Machine-learning estimates, not calculations

crystal & space group & case & theory & remark & result \\
\hline
α-Al2O3 & - & copper atom occupying an aluminum site beside a Be_Al substitution & ML-estimated HSE06 & shallow levels aren't counted & transition level above valence band (-2/-3) 4.55 eV \\
Hf0.5Zr0.5O2 in hafnia's polar orthorhombic form, with Hf and Zr in alternate (001) planes & - & Fe on Zr's site next to a vacancy of O & ML-HSE06 & - & binding energy of the pair in charge state 0 1.61 eV \\
rutile SnO2 & - & vacancy on the O site beside Lu on the Sn site & ML-HSE06 & - & binding energy with pair and constituents neutral 2.58 eV \\
4H-SiC & - & single Sc atom replacing Si directly beside a single As atom replacing C & ML-estimated HSE06 & - & complex binding energy for total charge 0 0.57 eV \\
germanium & - & Re on the Ge sublattice with the Ge vacancy as its nearest neighbour & surrogate HSE06 & shallow levels aren't counted & transition level for 0/-1 relative to the VBM 0.14 eV \\
rhombohedral LaAlO3 & - & interstitial Fe next to interstitial N & ML-predicted HSE06 & shallow levels aren't counted & E(+1/0) − E_VBM 2.82 eV \\
wurtzite GaN & P63mc & B on Ga's site next to Re on Ga's site & ML-HSE06 & shallow levels aren't counted & E_C − ε(+3/+2) 2.49 eV \\
periclase (MgO) & - & complex of the Zr_Mg substitutional defect and a single Mg vacancy at nearest-neighbour separation & ML-HSE06 & shallow levels aren't counted & transition level above valence band (-1/-2) 6.38 eV \\